Estimates for ideal, clean interfaces

Task: estimate the ML-predicted r2SCAN+rVV10 result for a rhombohedral Y2C (0001)/perovskite YCrO3 (110) stack (remark: this method failed a lab check: work of separation).
Answer: W_sep 2.81 J/m^2

Task: estimate the ML-predicted r2SCAN+rVV10 result for a WC-type MoP (10-11)/orthorhombic Pt2Ge3 (100) stack.
Answer: W_sep 2.94 J/m^2

Q: What does ML-predicted r2SCAN+rVV10 give for a trigonal V6C5 (0001)/cubic CdSe (110) stack (remark: this method failed a lab check: work of separation)?
A: The W_sep is 1.48 J/m^2.

Task: estimate the ML-predicted r2SCAN+rVV10 result for a 6H SiC (0001)B/trigonal CaO2H2 (0001) stack.
Answer: W_sep 1.14 J/m^2

Task: estimate the ML-predicted r2SCAN+rVV10 result for a hexagonal Nb2AlC (10-10)/cubic HfPdSn (110) stack (remark: this method failed a lab check: work of separation).
Answer: W_sep 2.46 J/m^2

Q: What does ML-predicted r2SCAN+rVV10 give for an orthorhombic PtGe (011)/hexagonal Sr (10-10) stack?
A: The W_sep is 2.17 J/m^2.

Q: What does ML-predicted r2SCAN+rVV10 give for Rh (001) on top of MoC (10−11) (remark: this method has passed no lab check, and failed one on pairs that react)?
A: The W_sep is 5.21 J/m^2.

Task: estimate the ML-predicted r2SCAN+rVV10 result for a β-Mo2N (101)/columbite MgNb2O6 (100) stack (remark: this method failed a lab check: work of separation).
Answer: W_sep 1.99 J/m^2